Rough figures, taken from calculations and perturbed at random

approximate HSE06 predicts that a complex of the V_O defect and a single N atom replacing O at nearest-neighbour separation in m-HfO2 has a binding energy associated with N_O(-1) + v_O(+2) → N_O–v_O(+1) of 0.57 eV.
approximate HSE06 predicts that B on Si's site next to interstitial F in 4H-SiC (remark: B_Si–F_i can rearrange into a lower defect) has a reaction energy gain for B_Si(-1) + F_i(-1) → B_Si–F_i(-2) of -0.35 eV.
approximate HSE06 predicts that the nearest-neighbour configuration of Si at a site normally held by Al and the Al vacancy in θ-Al2O3 (remark: the host may rearrange around Si_Al–v_Al(0)) has an energy lowering upon pairing, Si_Al(+1) + v_Al(-1) → Si_Al–v_Al(0) of 0.78 eV.